Machine-learning estimates, not calculations

ML-r2SCAN+rVV10 predicts that orthorhombic Fe3C(010) on tetragonal MnIr(101) has an interfacial work of separation of 4.4 J/m².
ML-r2SCAN+rVV10 gives Fdd2 Ag2O3(010) on Fd-3m Y2Ti2O7(110) an interfacial work of separation of 1.5 J/m².